In0.8125Al0.125Ga0.0625As/In0.5Al0.5As on InP(110); ML-HSE06 + spin-orbit coupling (remark: this method failed a lab check); VBO (In0.8125Al0.125Ga0.0625As − In0.5Al0.5As): 0.32 eV
Hf (P63/mmc), dilute Te solute; ML-r²SCAN; solution energy relative to the elemental solute: -0.29 eV
Pm-3m LaMg(100)/Pnnm FeP2(010) interface; ML-r2SCAN+rVV10 (remark: this method failed a lab check); work of separation per unit area: 2.91 J m⁻²
amorphous B39Si34Al27 oxide; ML-r2SCAN+rVV10 (remark: a learned potential made the glass); ΔE_form: -2.83 eV per atom
Ba2Nb3WO12 (R-3m); ML-r2SCAN+U; modulus of rigidity: 65 GPa
TiAl(101) on InTaO4(010) (wolframite structure); ML-r2SCAN+rVV10 with HSE06 band edges; n-type Schottky barrier: 1.09 eV
LaGdZn2As2O2 (P4mm); ML-r²SCAN; me*: 0.29 m0
P63/mmc InGaO3(10-12)/Pbcn AlTaO4(010) interface; ML-r2SCAN+rVV10 (remark: this method failed a lab check); work of separation per unit area: 1.62 J m⁻²
TiH6CSO (P21/c), neutral vacant O site (Vac_{O}), O-rich; ML-r²SCAN; formation energy: 4.32 eV
a-HfO2–CoV interface, interfacial oxygen 2 nm⁻²; ML-r²SCAN (remark: a learned potential made the glass; this method failed a lab check); effective gate work function φm,eff: 4.13 eV
C18H15IF3NO (P1); ML-r2SCAN+rVV10; estimated energy band gap: 3.50 eV
ScCd6Sb7O25 (Fd-3m); ML-HSE06; electronic contribution to the dielectric constant: 3.99
Mg3ScGaO6 (Cm); ML-r²SCAN; mh: 3.05 m0
La6NiGe2S14 (P3); ML-r²SCAN; orientation-averaged linear expansion coefficient α(300 K): 11.2 ppm/K
single-layer PtTe2 in contact with NbN(100); ML-r2SCAN+rVV10 with HSE06 band edges (remark: this method failed a lab check); n-type Schottky barrier: 0.58 eV
ScSi on AlN(000-1); ML-r2SCAN with HSE06 band edges (remark: this method failed a lab check); n-type Schottky barrier: 2.54 eV
RbCa2TiO4F (I4/mcm); ML-r²SCAN; electronic contribution to the dielectric constant: 3.22
C18H10CrO5 (P-1), Ga atom occupying a H lattice site (Ga_{H}); ML-DD-RSH-CAM (remark: further charges may be stable); (+1/0) thermodynamic transition level above the valence band edge: 1.75 eV
Sr2FeP2O6 (C2/m); ML-r2SCAN+U; mh: 6.8 m0
AgPrSn (I-43m); ML-r²SCAN; bulk modulus B0: 69 GPa
La2V3Ge8S26 (P-3m1); ML-r2SCAN+rVV10 (remark: without LO-TO splitting); ω_max(Γ): 463 cm⁻¹
Ibam Na3AgO2(112)/P63mc ZnO(10-10) heterojunction; ML-r2SCAN+rVV10 with HSE06 band edges; VBO (Na3AgO2 − ZnO): 1.43 eV
Mg2Sn2SbP3 (C2); ML-r2SCAN+rVV10; modulus of rigidity: 25.5 GPa
junction between β-Al0.5In0.5GaO3 and β-Al0.5In0.25Ga1.25O3, pseudomorphic on β-AlIn0.5Ga0.5O3(001); an ML model of a dielectric-dependent hybrid + spin-orbit coupling (remark: this method failed a lab check); CBO (β-Al0.5In0.25Ga1.25O3 − β-Al0.5In0.5GaO3): 0.19 eV